A fitted model's guesses for known or invented materials (not calculations).

crystal, space group, system, functional, remark, result
In₀.₁₈₇₅Ga₀.₈₁₂₅P₀.₆₂₅Sb₀.₃₇₅/MgSe heterojunction (substrate: Sn(110)), -, -, ML-HSE06 with spin–orbit coupling, this method failed a lab check, electron barrier from the first layer into the second 0.6 eV
Yb₃Nd₂Dy₃S₁₂, P2₁/m, -, ML-r2SCAN+rVV10, 4f levels left out, predicted band gap 0.0 eV
Cd₅TeSe₄, R3m, "(112̄0) surface, from the bulk band edges", ML-HSE, -, ionization potential 5.6 eV
Ba₆Te₂SI₂Br₄, P3̄m1, -, ML-r2SCAN+rVV10, -, hole mass 2.4 m_e
SrCaTeS, R3m, (101̄7) surface, ML-r2SCAN+rVV10, -, surface energy 0.7 J/m²
amorphous In84Zn8Ga4Al4 oxide, -, -, ML-r²SCAN, a learned potential made the glass, static dielectric constant 16
Y₂Ga₄FeCoNi₅, P4/mmm, -, ML-r²SCAN, -, resistivity at 300 K 39 μΩ cm
monolayer α-In2Se3 (tetrahedral In down) on Au(110), -, -, ML-r2SCAN+rVV10, -, unrelaxed work of separation 0.6 J/m²
SiSeS, P2₁/c, Ge-for-Si substitution, ML-HSE, further charges may be stable, transition level above valence band (0/-1) 2.8 eV
CaGaRe₆Si₃As₁₅, P1̄, Mg-for-Ga substitution, "an ML model of the study of a defect (r2SCAN, against HSE06's band edges)", further charges may be stable, "defect's formation energy in mid-gap, under the growth that favours it 0.5 eV"
TaNbGa₅Rh₄, P4/mmm, -, ML-r²SCAN, -, plasma frequency 4.1 eV
crystalline MoWC2 on amorphous HfO2 with 4.5 O/nm² between them, -, -, ML-r²SCAN, a learned potential made the glass; this method failed a lab check, effective work function 4.5 eV
LaCuO₂, P2₁/c, -, ML-r²SCAN, -, predicted band gap 1.8 eV
ZrMn₃Bi₂Pd, I4/mcm, -, ML-r²SCAN, -, shear modulus 30 GPa
Cd₂SeO, P3m1, -, ML-r2SCAN+rVV10, -, bulk modulus 73 GPa
Zn35VO36, P3m1, -, ML-r²SCAN, -, predicted band gap 0.0 eV